Calculated results with some random noise added

InP, P on the In site next to a substitutional Si impurity at the In site; approximate DFT-HSE06; transition level above valence band (+3/+2) 0.73 eV
wurtzite GaN (P63mc), Al on Ga's site next to a vacancy of Ga; approximate DFT-HSE06; transition level above valence band (0/-1) 1.47 eV
corundum Al$_2$O$_3$ (No. 167), He$_{\mathrm{i}}$ diffusion, charge state 0; approximate DFT-r2SCAN; migration barrier (in all three dimensions) 2.27 eV
Si, N–vacancy pair; approximate DFT-HSE06; binding energy (positive if they attract) (N_Si(0) + v_Si(0) → N_Si–v_Si(0)) 2.86 eV
rutile GeO2 (P42/mnm), Al on Ge's site next to Sb on Ge's site; approximate DFT-HSE06; binding energy (positive if they attract) (between neutral defects) 3.6 eV
hafnon (HfSiO$_4$), Si on the Hf site; approximate DFT-HSE06 (remark: the host may rearrange around Si_Hf(+2)); transition level above valence band (+2/+1) 0.65 eV
AlN, substitutional B impurity at the Al site next to a substitutional Mg impurity at the Al site; approximate DFT-HSE06; binding energy (positive if they attract) (B_Al(0) + Mg_Al(-1) → B_Al–Mg_Al(-1)) 0.69 eV
monoclinic Ga$_2$O$_3$, substitutional S impurity at the O site next to a Ga self-interstitial; approximate DFT-HSE06 (remark: S_O–Ga_i(+3) may not be converged); transition level above valence band (+3/+1) 3.79 eV
α-quartz SiO$_2$, substitutional C impurity at the O site next to a substitutional Sn impurity at the Si site; approximate DFT-HSE06 (remark: C_O–Sn_Si(+2) may not be converged; the host may rearrange around C_O–Sn_Si(+2)); binding energy (positive if they attract) (C_O(+2) + Sn_Si(0) → C_O–Sn_Si(+2)) 2.55 eV
HfZrO4 (Pc), Sr on Hf's site next to Ti on Hf's site, an ordered alloy; approximate DFT-HSE06; binding energy (positive if they attract) (Fermi level at mid-gap) 0.51 eV
molybdenite (MoS$_2$) (No. 194), substitutional F impurity at the S site next to a substitutional Ta impurity at the Mo site; approximate DFT-HSE06; binding energy (positive if they attract) (F_S(+1) + Ta_Mo(-1) → F_S–Ta_Mo(0)) 0.92 eV
MgO, Mg-site vacancy; approximate DFT-HSE06; transition level above valence band (-1/-2) 0.82 eV
tetragonal TiSrO$_3$, substitutional La impurity at the Sr site next to a Sr-site vacancy; approximate DFT-HSE06 (remark: sensitive to the host's soft mode; the perfect host can distort, which the reference lacks; La_Sr–v_Sr(+1) has rearranged away from the named sites; the host may rearrange around La_Sr–v_Sr(+1)); transition level above valence band (+1/-1) 0.6 eV
4H-SiC, substitutional Al impurity at the Si site next to a Si-site vacancy; approximate DFT-HSE06 (remark: Al_Si–v_Si can rearrange into a lower defect; v_Si can rearrange into a lower defect); binding energy (positive if they attract) (Al_Si(-1) + v_Si(-2) → Al_Si–v_Si(-3)) -0.9 eV
monoclinic ZrO2 (P21/c), La on Zr's site next to Sc on Zr's site; approximate DFT-HSE06 (remark: the host may rearrange around La_Zr–Sc_Zr(+1); a lower state of La_Zr–Sc_Zr(+1) may be missing; the host may rearrange around La_Zr(+1)); binding energy (positive if they attract) (La_Zr(+1) + Sc_Zr(0) → La_Zr–Sc_Zr(+1)) 1.43 eV
monoclinic HfO2 (P21/c), Ta on Hf's site next to interstitial N; approximate DFT-HSE06 (remark: Ta_Hf–N_i can rearrange into a lower defect; N_i can rearrange into a lower defect); binding energy (positive if they attract) (Ta_Hf(+1) + N_i(+1) → Ta_Hf–N_i(+2)) 0.11 eV